Source of all values: a machine-learned model estimating the named method's output, not calculations or measurements. Some random noise has been added.

Modelling Sb(0001) on Re-ended ReB2(0001) (rhenium diboride structure) with F at 6.9 atoms per nm² between them (remark: not checked against measurements) with ML-estimated r2SCAN, one finds that the film-substrate work of separation (including relaxation, with the impurity remaining on the surface where it is more stable) is 0.9 J/m².
In the ML-estimated r2SCAN+rVV10 description of the Cu(111)/SiO2(101) (α-cristobalite structure) interface after the addition of O at a coverage of 0.62 ML (remark: this method failed a lab check: a work of adhesion's change between two substrates), the relaxed work of separation is 0.3 J/m2.
Question: For a film of Mo(110) on zircon-type ScPO4(100) with a sheet density of 1.2e15 C atoms per cm² at the interface (remark: not checked against measurements), what is the interfacial work of separation in ML-estimated r2SCAN? Answer: 0.32 J/m².
With the ML-estimated r2SCAN functional, the work of separation (relaxed separated slabs minus the joined interface, per unit area, with the impurity on its preferred side) for Ni(111) in contact with rutile-type IrO2(110) across an interface containing C at a coverage of 1/4 ML (remark: not checked against measurements) works out to about 2.14 J/m2.
Method: ML-estimated r2SCAN; property: dopant segregation energy (best interface site relative to the semiconductor interior, negative if the interface is preferred); structure: the LaGa2/Si(001) heterointerface hosting Be on the Si sublattice (remark: an idealized interface); value: -2.16 eV.
Using ML-estimated r2SCAN, we find that the work of separation (relaxed separated slabs minus the joined interface, per unit area, with the impurity on its preferred side) for a layer of Ta(110) on a substrate of AlF3(11-20) (rhombohedral trifluoride structure) with 4.3e14 Mn atoms per square centimetre sandwiched between them (remark: not checked against measurements) is 0.56 J/m².
For the first-neighbour pair formed by the Ti interstitial and substitutional Cr on the Hf site in polar orthorhombic HfO2, the neutral-pair binding energy (positive when the pair is more stable than its separate neutral parts) at the ML-estimated HSE06 level of theory is 6.3 eV.
Using ML-estimated r2SCAN, we find that the best-site segregation energy (interface minus semiconductor interior) for a single Zr interstitial in the interfacial region of IrO2/Si(111) (remark: an idealized interface) is about -1.8 eV.
Within ML-estimated HSE06, the defect-pair binding energy for one Au atom in an interstitial position adjacent to Hf at a site normally held by Si in Si (remark: all defects neutral) comes to about 2.90 eV.
For the segregation energy (energy change on moving the dopant from inside the semiconductor to its most stable interface site) of substitutional Sb on the Si site at the interface of Mg2La (relaxed from COD 2206344) on Si(111) (remark: an idealized interface), ML-estimated r2SCAN yields about -1.70 eV.
Within the ML-estimated HSE06 approximation, the neutral complex binding energy for the first-neighbour pair formed by one Hf atom in an interstitial position and C occupying one Zr site in zircon, ZrSiO4 takes the value 7.6 eV.
The entry for Sn occupying one Si site at an interface site in the amorphous Zr0.9Y0.1O1.95/Si(001) stack (remark: an idealized interface; a learned potential made the glass) records the ML-estimated r2SCAN dopant segregation energy (positive if the dopant prefers the semiconductor interior to every interface site) as -0.1 eV.
Note that the ML-estimated HSE06 complex binding energy (sum of the two neutral formation energies minus that of the neutral pair) for the 1NN complex of one N atom in place of a host Te atom with a single Cr atom replacing Zn in zinc-blende ZnTe is 2.4 eV.
